Machine-learning estimates, not calculations

w-AlN, Mn atom occupying an Al site paired with Ti substituting for Al | ML-HSE06 (remark: shallow levels aren't counted) | ε(-1/-2) − E_V 5.53 eV
α-GaN, As on Ga's site next to B on Ga's site | surrogate HSE06 (remark: shallow levels aren't counted) | +2/0 level, VBM-referenced 2.37 eV
zinc-blende GaAs, single Na atom replacing Ga paired with N on the As sublattice at nearest-neighbour distance | estimated HSE06 (remark: shallow levels aren't counted) | thermodynamic 0/-1 level above the valence band 0.1 eV
alpha-Al2O3 (R-3c), C_Al-Na_i pair | ML-predicted HSE06 (remark: shallow levels aren't counted) | transition level above valence band (0/-2) 5.58 eV
HfZrO4 (Pc), B_Hf-Cr_i pair, an ordered alloy | estimated HSE06 (remark: shallow levels aren't counted) | ε(-1/-2) above the valence band maximum 4.89 eV
zinc-blende SiGe, Ta_Si substitutional defect in the first coordination shell of the Sc_Ge substitutional defect, an ordered alloy | surrogate HSE06 (remark: shallow levels aren't counted) | E(0/-1) − E_VBM 1.07 eV
zinc-blende InP (F-43m), Be replacing an In atom next to Ga in place of one P atom | estimated HSE06 (remark: shallow levels aren't counted) | location of ε(+1/0) above the valence band edge 0.46 eV
4H-SiC, As on Si's site next to interstitial Cu | estimated HSE06 (remark: shallow levels aren't counted) | +2/+1 charge-state transition energy above the VBM 2.11 eV
monoclinic HfO2, interstitial iron beside potassium in place of one hafnium atom | ML-predicted HSE06 (remark: shallow levels aren't counted) | -1/-2 level, VBM-referenced 3.22 eV
monoclinic ZrO2 (P21/c), Na at a Zr site next to a Sn_Zr substitution | ML-estimated HSE06 (remark: shallow levels aren't counted) | -1/-3 thermodynamic level (from VBM) 1.74 eV
diamond cubic Si (Fd-3m), Fe interstitial immediately neighbouring Ag substituting for Si | ML-predicted HSE06 (remark: shallow levels aren't counted) | ε(0/-1) − E_V 0.71 eV
β-Ga2O3, one Fe atom in place of a host Ga atom in the first coordination shell of one B atom in place of a host Ga atom | ML-estimated HSE06 (remark: shallow levels aren't counted) | (+2/+1) level measured from the valence band maximum 0.33 eV
bulk 2H-MoS2, La_Mo-C_i pair | estimated HSE06 (remark: shallow levels aren't counted) | transition level above valence band (0/-1) 1.13 eV
ZrSiO4 (I41/amd), 1NN complex of an empty O lattice site with Li at an interstitial site | ML-HSE06 (remark: shallow levels aren't counted) | transition level above valence band (+1/0) 5.06 eV
cubic BN, interstitial H atom adjacent to In occupying one B site | ML-predicted HSE06 (remark: shallow levels aren't counted) | ε(+1/-1) above the valence band maximum 4.02 eV
rhombohedral perovskite LaAlO3, Cu_La-Li_i complex | surrogate HSE06 (remark: shallow levels aren't counted) | energy of the 0/-1 transition above the valence band top 1.6 eV
rutile GeO2, Cd_Ge-Si_Ge complex | ML-estimated HSE06 (remark: shallow levels aren't counted) | 0/-1 thermodynamic level (from VBM) 0.9 eV
crystalline InGaZnO4, with Ga and Zn ordered in rows, Al on the Zn sublattice paired with Fe substituting for In at nearest-neighbour distance | ML-predicted HSE06 (remark: shallow levels aren't counted) | +2/+1 ionization level above the VBM 0.04 eV
zinc-blende AlAs, interstitial H atom as a nearest neighbour of a single Al vacancy | ML-HSE06 (remark: shallow levels aren't counted) | 0/-1 ionization level above the VBM 0.76 eV
low quartz (SiO2), Be_Si-V_O pair | estimated HSE06 (remark: shallow levels aren't counted) | thermodynamic charge transition level (+2/+1) from the valence band 0.39 eV
α-SnO (P4/nmm), first-neighbour pair formed by a single Cl interstitial and the Fe_Sn substitutional defect | ML-estimated HSE06 (remark: shallow levels aren't counted) | E(+1/-1) − E_VBM 0.44 eV
bixbyite Sc2O3, complex of one Sn atom in place of a host Sc atom and substitutional Re on the Sc site at nearest-neighbour separation | ML-predicted HSE06 (remark: shallow levels aren't counted) | transition level for 0/-1 relative to the VBM 4.45 eV
hexagonal La2O3, Ag_La-Al_La complex | ML-predicted HSE06 (remark: shallow levels aren't counted) | ε(-2/-3) − E_V 5.08 eV
zinc-blende ZnSe (F-43m), Ti_Zn substitution next to interstitial Cu | ML-HSE06 (remark: shallow levels aren't counted) | ε(+1/0) above the valence band maximum 2.36 eV